ML-r2SCAN meta-GGA predicts that KBaMnH6 in F-43m has a reflectance at a wavelength of 550 nm of 10 %. ML-r2SCAN meta-GGA gives TiMoIr2 in P4/mmm a reflectance at a wavelength of 550 nm of 61 %. ML-r2SCAN meta-GGA gives AcPtSe in P3m1 a reflectance at a wavelength of 550 nm of 35 %. ML-r2SCAN meta-GGA predicts that Co5In2Pd in I4/mmm has a reflectance at a wavelength of 550 nm of 58 %. ML-r2SCAN meta-GGA predicts that BaMg2Co3 in Cmcm has a reflectance at a wavelength of 550 nm of 53 %. ML-r2SCAN meta-GGA predicts that YRhGa6 in P4/mmm has a reflectance at a wavelength of 550 nm of 58 %. ML-r2SCAN meta-GGA gives Tb2PdGa8 in P4/mmm a reflectance at a wavelength of 550 nm of 67 %. ML-r2SCAN meta-GGA predicts that YPd2SiMg in Pmma has a reflectance at a wavelength of 550 nm of 52 %. ML-r2SCAN meta-GGA gives Ho2Cu2Zn in P4/mbm a reflectance at a wavelength of 550 nm of 52 %. ML-r2SCAN meta-GGA predicts that Ta6Co in R-3 has a reflectance at a wavelength of 550 nm of 59 %. ML-r2SCAN meta-GGA gives Ti8Nb4B3C6 in Amm2 a reflectance at a wavelength of 550 nm of 51 %. ML-r2SCAN meta-GGA gives Ba2CuZn6Al in R-3m a reflectance at a wavelength of 550 nm of 62 %. ML-r2SCAN meta-GGA predicts that Cu3Ga in Imm2 has a reflectance at a wavelength of 550 nm of 64 %. ML-r2SCAN meta-GGA predicts that Ca2Ni4BeP3 in P-4m2 has a reflectance at a wavelength of 550 nm of 48 %. ML-r2SCAN meta-GGA predicts that Sr2PdMg3 in Pmm2 has a reflectance at a wavelength of 550 nm of 71 %. ML-r2SCAN meta-GGA gives Sc2CuBi4Sb4 in C2/m a reflectance at a wavelength of 550 nm of 61 %. ML-r2SCAN meta-GGA gives NbPd3Cu4 in I4/mmm a reflectance at a wavelength of 550 nm of 63 %. ML-r2SCAN meta-GGA predicts that Ca16Co21Ni3Ru16 in P1 has a reflectance at a wavelength of 550 nm of 56 %. ML-r2SCAN meta-GGA predicts that InIr2 in Cmmm has a reflectance at a wavelength of 550 nm of 60 %. ML-r2SCAN meta-GGA predicts that V5Ag4 in Pbcm has a reflectance at a wavelength of 550 nm of 59 %. ML-r2SCAN meta-GGA predicts that CaPd2GeP in R-3 has a reflectance at a wavelength of 550 nm of 48 %. ML-r²SCAN+rVV10 gives ZnGa18Sb14Au7 in C2/m a reflectance at a wavelength of 550 nm of 54 %. ML-r²SCAN+rVV10 gives Zr3TiBi5 in P6_3/mcm a reflectance at a wavelength of 550 nm of 53 %. ML-r²SCAN+rVV10 predicts that CaAg2GeSb2 in P-3m1 has a reflectance at a wavelength of 550 nm of 61 %. ML-r²SCAN+rVV10 gives Ba8Au3In4N5 in Immm a reflectance at a wavelength of 550 nm of 41 %. ML-r2SCAN meta-GGA gives Y16MgAg2Ru in Fm-3c a reflectance at a wavelength of 550 nm of 55 %. ML-r2SCAN meta-GGA predicts that YPd2InAl in I-4m2 has a reflectance at a wavelength of 550 nm of 57 %. ML-r2SCAN meta-GGA gives Pt2Ni8As in Immm a reflectance at a wavelength of 550 nm of 64 %. ML-r2SCAN meta-GGA gives Mg2Al4Cu5Ag4Pt in P4/mmm a reflectance at a wavelength of 550 nm of 62 %. ML-r2SCAN meta-GGA gives ScY2In2 in I-4m2 a reflectance at a wavelength of 550 nm of 45 %. ML-r2SCAN meta-GGA predicts that Fe2Ca3 in C2/m has a reflectance at a wavelength of 550 nm of 50 %. ML-r²SCAN+rVV10 gives Ag3Te11AsRh4Au in P4/mmm a reflectance at a wavelength of 550 nm of 51 %.